{"formula": "ScNi₂Ga on top of Ge(111)", "xc": "ML-r2SCAN with HSE06 band edges", "remark": "this method failed a lab check", "φBn [eV]": 0.35}